Every entry in this file is a machine-learned estimate of what the listed functional would return, not a calculated or measured result. Some random noise has been added.

Within the estimated HSE06 approximation, the complex binding energy (sum of the two neutral formation energies minus that of the neutral pair) for Si at a site normally held by Ge with F at a site normally held by Ge as its nearest neighbour in germanium takes the value 0.5 eV.
With exchange and correlation described by estimated HSE06, the capture energy (drop in energy on adding one neutral interstitial to the neutral cluster) for S at an interstitial site trapped by the vacancy-centred Si3V cluster in Ge is about 3.4 eV.
Turning to a single Sb atom replacing Si and a single Pd interstitial side by side in SiGe (F-43m), the estimated HSE06 association energy (energy released on pairing, with all species neutral) amounts to 0.63 eV.
The table lists the estimated HSE06 interstitial trapping energy for an extra Ru atom between lattice sites bound to a vacancy with two Sb on neighbouring lattice sites in germanium (remark: all defects neutral) as about 2.64 eV.
For the nearest-neighbour configuration of the Hf_Ge substitutional defect and S at a site normally held by Ge in SiGe (F-43m), the estimated HSE06 binding energy (drop in energy from two distant neutral defects to one neutral pair) is 0.6 eV.
Note that the estimated HSE06 defect-defect binding energy for interstitial Cr in the first coordination shell of Ag substituting for Si in SiGe (F-43m) (remark: all defects neutral) is 1.5 eV.
For an interstitial Ag atom added to a single BiV defect in silicon, the incremental binding energy (separate cluster and interstitial minus the combined complex, all neutral) at the estimated HSE06 level of theory is 3.8 eV.
Estimated HSE06 | the Y-on-Ge substitution next to the B_i defect in Ge | defect binding energy (pair and separate parts all uncharged, positive means bound) | 3.6 eV
With the estimated HSE06 functional, the interstitial-to-cluster binding energy for the complex formed when interstitial Li joins the dopant-decorated vacancy Al4V in germanium (remark: all defects neutral) works out to 1.1 eV.
For reference, the estimated HSE06 pair binding strength (energy by which the neutral pair lies below its separate neutral constituents) for the Zr-on-Ge substitution and the Fe_i defect in adjacent positions in the SiGe, ordered as zinc blende (the real alloy is random) lattice is about 1.99 eV.
For the pair stabilization energy (energy saved by combining two neutral defects into a neutral complex) of the Co interstitial immediately neighbouring F at a site normally held by Ge in SiGe, estimated HSE06 yields about 2.3 eV.
Question: For a vacant site bordered by two In and one Si in substitutional positions in germanium (remark: all defects neutral), what is the cumulative binding energy in estimated HSE06? Answer: about 2.1 eV.
Estimated HSE06 puts the pair binding energy (neutral charge states, negative if unbound) for the 1NN complex of a single Ca atom replacing Si with one Hf atom in an interstitial position in SiGe (F-43m) at 2.6 eV.
Next is substitutional Ni on the Ge site and an interstitial Na atom in adjacent positions in the SiGe (F-43m) lattice, where estimated HSE06 puts the binding energy (separated minus paired, all defects neutral) at 1.1 eV.
For a monovacancy with one As and three Sn substituted in its first shell in Si, the estimated HSE06 full dissociation energy (cost of separating the cluster into a vacancy and individual dopants, all neutral) is 3.9 eV.
We consider the first-neighbour pair formed by substitutional Li on the Si site and H on a host lattice site in silicon, for which the estimated HSE06 pair binding energy (energy of the isolated neutral defects minus that of the neutral pair) is about 2.56 eV.
The short answer is that the estimated HSE06 total binding energy (fully separated minus clustered, neutral charge states throughout) for a single SnMg3V defect in silicon is 6.0 eV.
The short answer is that the estimated HSE06 complex binding energy (sum of the two neutral formation energies minus that of the neutral pair) for a pair of adjacent defects in Ge (Fd-3m) comprising Si at a site normally held by Ge and substitutional Mo is 0.1 eV.
